Estimates for ideal, clean interfaces

Im-3m Na(110) on F-43m BN(110) by ML-predicted r2SCAN+rVV10 (remark: this method failed a lab check: work of separation) => work of interfacial separation 0.99 J m⁻²
C2/c BiO2(111) on R-3m Th3N4(0001) by ML-predicted r2SCAN+rVV10 => work of interfacial separation 3.37 J m⁻²
cubic barium stannate (100)/cubic thorium dioxide (111) interface by ML-predicted r2SCAN+rVV10 => work of interfacial separation 1.12 J m⁻²
hexagonal Zr2InN (0001)/cubic lanthanum dihydride (111) interface by ML-predicted r2SCAN+rVV10 => work of interfacial separation 1.91 J m⁻²
hexagonal Nb4AlC3 (0001)/tetragonal zinc gallium selenide (001) interface by ML-predicted r2SCAN+rVV10 (remark: this method failed a lab check: work of separation) => work of interfacial separation 3.23 J m⁻²
tetragonal cobalt distannide (100)/cubic silicon (100) interface by ML-predicted r2SCAN+rVV10 (remark: this method failed a lab check: work of separation) => work of interfacial separation 1.78 J m⁻²
rhenium (0001) deposited on Sn-terminated orthorhombic perovskite-structured calcium stannate (010) by ML-predicted r2SCAN+rVV10 (remark: this method failed a lab check: a work of adhesion's change between two substrates) => work of separation (WoS) 2.59 J m⁻²
tetragonal zirconium silicate (100)/cubic potassium oxide (111) interface by ML-predicted r2SCAN+rVV10 => work of interfacial separation 0.41 J m⁻²
cubic HfIr3 (100)/tetragonal VNi3 (001) interface by ML-predicted r2SCAN+rVV10 => work of interfacial separation 6.3 J m⁻²
monoclinic titanium monoxide (201)/tetragonal indium (110) interface by ML-predicted r2SCAN+rVV10 => work of interfacial separation 1.69 J m⁻²
trigonal silica (10-10)/monoclinic ditellurium pentoxide (001) interface by ML-predicted r2SCAN+rVV10 => work of interfacial separation 3.34 J m⁻²
tetragonal tetrapalladium sulfide (100)/cubic Cu3VS4 (110) interface by ML-predicted r2SCAN+rVV10 (remark: this method failed a lab check: work of separation) => work of interfacial separation 1.77 J m⁻²
tetragonal yttrium disilicide (001)/cubic tetrairon nitride (111) interface by ML-predicted r2SCAN+rVV10 => work of interfacial separation 3.66 J m⁻²
P63/mmc Pt2Si3(0001) on P63/mmc Sm(0001) by ML-predicted r2SCAN+rVV10 => work of interfacial separation 3.5 J m⁻²
cubic calcium (111)/orthorhombic dysprosium chloride (001) interface by ML-predicted r2SCAN+rVV10 (remark: this method failed a lab check: work of separation) => work of interfacial separation 1.42 J m⁻²
hexagonal Hf5Al3N (10-10)/cubic V3Ge (110) interface by ML-predicted r2SCAN+rVV10 => work of interfacial separation 4.26 J m⁻²